Neural-network predictions (not first-principles results)

When monolayer SnSe on PdBi2 is calculated with ML-r2SCAN+rVV10, the work of separation without relaxation is 0.46 J m⁻².

When the Ag(110)/WS$_{2}$ monolayer junction is calculated with ML-r2SCAN+rVV10, the work of separation without relaxation is 0.70 J m⁻².

We ran ML-r2SCAN+rVV10 on monolayer SnS2 on TiS2 and found that its work of separation without relaxation is 0.23 J m⁻².

We ran ML-r2SCAN+rVV10 on the Rh(110)/PdSe$_{2}$ monolayer junction and found that its work of separation without relaxation is 3.03 J m⁻².

When the AuAl$_{2}$(111)/InSe monolayer junction is calculated with ML-r2SCAN+rVV10, the work of separation without relaxation is 0.50 J m⁻².

When the ZrN(100)/HfSe$_{2}$ monolayer junction is calculated with ML-r2SCAN+rVV10, the work of separation without relaxation is 1.46 J m⁻².

When monolayer HfS2 on Ta(110) is calculated with ML-r2SCAN+rVV10, the work of separation without relaxation is 2.54 J m⁻².

When the Ti$_{2}$CCl$_{2}$/SnO monolayer junction is calculated with ML-r2SCAN+rVV10, the work of separation without relaxation is 0.19 J m⁻².

We ran ML-r2SCAN+rVV10 on the Mo(100)/MoSi$_{2}$N$_{4}$ monolayer junction and found that its work of separation without relaxation is 1.06 J m⁻².

When the TaS$_{2}$/PtS$_{2}$ monolayer junction is calculated with ML-r2SCAN+rVV10, the work of separation without relaxation is 0.29 J m⁻².

We ran ML-r2SCAN+rVV10 on the TiN(110)/PbI$_{2}$ monolayer junction and found that its work of separation without relaxation is 1.61 J m⁻².

When the Rh(100)/GeS monolayer junction is calculated with ML-r2SCAN+rVV10, the work of separation without relaxation is 3.80 J m⁻².

When the NiAl(110)/BiOBr monolayer junction is calculated with ML-r2SCAN+rVV10, the work of separation without relaxation is 0.28 J m⁻².

We ran ML-r2SCAN+rVV10 on the Cd(10$\bar{1}$0)/SnS monolayer junction and found that its work of separation without relaxation is 0.52 J m⁻².

We ran ML-r2SCAN+rVV10 on the TiC(100)/SnSe$_{2}$ monolayer junction and found that its work of separation without relaxation is 0.62 J m⁻².

When the CoSi$_{2}$(110)/PtTe$_{2}$ monolayer junction is calculated with ML-r2SCAN+rVV10, the work of separation without relaxation is 1.15 J m⁻².

When the Tl(10$\bar{1}$0)/HfSe$_{2}$ monolayer junction is calculated with ML-r2SCAN+rVV10, the work of separation without relaxation is 0.48 J m⁻².

When the Cu(110)/MoS$_{2}$ monolayer junction is calculated with ML-r2SCAN+rVV10, the work of separation without relaxation is 1.13 J m⁻².

We ran ML-r2SCAN+rVV10 on the Pb(110)/ZrS$_{3}$ monolayer junction and found that its work of separation without relaxation is 0.41 J m⁻².

When monolayer PdSe2 on Cu3Au(111) is calculated with ML-r2SCAN+rVV10, the work of separation without relaxation is 1.46 J m⁻².

When the Y(10$\bar{1}$0)/WSSe monolayer (Se side down) junction is calculated with ML-r2SCAN+rVV10, the work of separation without relaxation is 1.39 J m⁻².

When the AuIn$_{2}$(111)/Sb$_{2}$Te$_{3}$ monolayer junction is calculated with ML-r2SCAN+rVV10, the work of separation without relaxation is 0.51 J m⁻².

When the TiN(100)/ZrSe$_{2}$ monolayer junction is calculated with ML-r2SCAN+rVV10, the work of separation without relaxation is 1.00 J m⁻².

When the Ru(0001)/WSSe monolayer (S side down) junction is calculated with ML-r2SCAN+rVV10, the work of separation without relaxation is 1.46 J m⁻².

When the Fe(110)/PtS$_{2}$ monolayer junction is calculated with ML-r2SCAN+rVV10, the work of separation without relaxation is 2.03 J m⁻².

We ran ML-r2SCAN+rVV10 on the Ir(100)/PdSe$_{2}$ monolayer junction and found that its work of separation without relaxation is 3.36 J m⁻².

When monolayer MoSe2 on Bi(01-12) is calculated with ML-r2SCAN+rVV10, the work of separation without relaxation is 0.36 J m⁻².

We ran ML-r2SCAN+rVV10 on the HfSiS/WSSe monolayer (S side down) junction and found that its work of separation without relaxation is 0.29 J m⁻².

We ran ML-r2SCAN+rVV10 on monolayer WSSe (Se side down) on Au(110) and found that its work of separation without relaxation is 0.73 J m⁻².

When the Mo(110)/arsenene monolayer junction is calculated with ML-r2SCAN+rVV10, the work of separation without relaxation is 2.06 J m⁻².

We ran ML-r2SCAN+rVV10 on the Y(0001)/phosphorene monolayer junction and found that its work of separation without relaxation is 3.87 J m⁻².

We ran ML-r2SCAN+rVV10 on the MoSi$_{2}$(110)/SnO monolayer junction and found that its work of separation without relaxation is 1.30 J m⁻².